Surrogate-model predictions

Task: estimate the ML-predicted r²SCAN+rVV10 result for ErMg(100) on a SRO(010) substrate.
Answer: work of separation 5.3 J m-2

Q: What does ML-predicted r²SCAN+rVV10 give for Fddd TiSi2(010) on P63/mcm Y5Si3(10-10)?
A: The work of separation is 2.6 J m-2.

Task: estimate the ML-predicted r²SCAN+rVV10 result for VIr₃(110) on an orthorhombic calcium stannate (010) substrate (remark: this method failed a lab check: work of separation).
Answer: work of separation 3 J m-2

Task: estimate the ML-predicted r²SCAN+rVV10 result for Y₄C₅(100) on a bismuth selenide (0001) substrate (remark: this method failed a lab check: work of separation).
Answer: work of separation 1.2 J m-2

Q: What does ML-predicted r²SCAN+rVV10 give for NbPd₃(101) on a FeNi(100) substrate?
A: The work of separation is 4.8 J m-2.

Task: estimate the ML-predicted r²SCAN+rVV10 result for the platinum(001)–tungsten monoboride (112) interface (remark: this method has passed no lab check, and failed one on pairs that react).
Answer: work of separation 4.6 J m-2

Q: What does ML-predicted r²SCAN+rVV10 give for Pm-3m HfRu(110) on I-42d ZnSnP2(110) (remark: this method failed a lab check: work of separation)?
A: The work of separation is 2.8 J m-2.

Task: estimate the ML-predicted r²SCAN+rVV10 result for I41/amd NbBO4(110) on Pm-3m SrTiO3(100).
Answer: work of separation 1.3 J m-2

Q: What does ML-predicted r²SCAN+rVV10 give for cobalt monosilicide (100) on a vanadium nitride (100) substrate?
A: The work of separation is 1.8 J m-2.

Task: estimate the ML-predicted r²SCAN+rVV10 result for I4/mcm Ta5Si3(110) on Pm-3m MgAu(100).
Answer: work of separation 3.1 J m-2

Task: estimate the ML-predicted r²SCAN+rVV10 result for Cu₂SnTe₃(010) on a Pb₂OClF(111) substrate (remark: this method failed a lab check: work of separation).
Answer: work of separation 0.4 J m-2

Q: What does ML-predicted r²SCAN+rVV10 give for I4/mmm Gd2BiO2(101) on Pm-3n Nb3Au(100)?
A: The work of separation is 2.5 J m-2.